Estimated by a model fitted to DFT

{"compound": "zinc-blende GaAs", "system": "As-Al pair (AsGa–AlGa)", "method": "estimated HSE", "pair binding energy (positive means attraction) for Fermi level at the conduction band minimum [eV]": 0.08}